* non-crystalline (SiO2)0.765(Al2O3)0.173(La2O3)0.062: an ML model of a learned potential density 2.77 g cm⁻³
* BaSrMnS3 (space group Pnma): ML-r2SCAN+rVV10 bulk elastic modulus 50.4 GPa
* BaThSb2 (space group R-3m), Ba vacancy migration, ion charge: 3, path: the easiest: ML-r2SCAN on a learned potential's paths E_mig 1.73 eV
* BeZnSi2P4 (space group I-42m), Si(Be): ML-r2SCAN+rVV10 with HSE06 band edges (remark: further charges may be stable) donor level (0/+1) above Ev 1.50 eV
* Fe3Al2Si3 (space group P-1), H(i): ML-r2SCAN with HSE06 band edges (remark: further charges may be stable) donor level (0/+1) above Ev 0.69 eV
* Y2W2O7 (space group R3m): ML-r²SCAN predicted bandgap energy 0.28 eV
* AuPSe (space group Pca2_1): ML-r2SCAN and r2SCAN+rVV10 εs 16.0
* Ba3Pt7Ag8 (space group P-62m), (20-21) surface: ML-r²SCAN surface formation energy 1.09 J/m2
* WB(001) grown on FeSi2(010): ML-r2SCAN+rVV10 (remark: this method failed a lab check) work of separation 3.49 J/m2
* non-crystalline Ge3As23Se47S27: ML-r2SCAN+D3 (remark: a learned potential made the glass) predicted band gap Eg excluding band-tail states 1.82 eV
* Sc4In2S9 (space group P-3c1): ML-r2SCAN+rVV10 effective mass of a hole (m*h) 0.95 mₑ
* V2Mo15In2 (space group C2): ML-r²SCAN bulk elastic modulus 234 GPa
* Im-3m Na(110) on Fm-3m Ag(110): ML-r2SCAN+rVV10 (remark: this method failed a lab check) work of separation 1.27 J/m2
* (113) Pt4Zn5Si surface (space group P-1): ML-r²SCAN surface formation energy 1.23 J/m2
* Ba4MgZnSb2As2 (space group Pc): ML-r2SCAN+rVV10 bulk elastic modulus 35.7 GPa
* BeTi gate on a-SiO2: ML-r²SCAN (remark: a learned potential made the glass) rigid work of separation 3.13 J/m2